Output of a DFT surrogate for known or invented materials:

According to ML-DFT (r2SCAN), RuMnCa4 (C2/c) has a predicted band gap of 0.00 eV.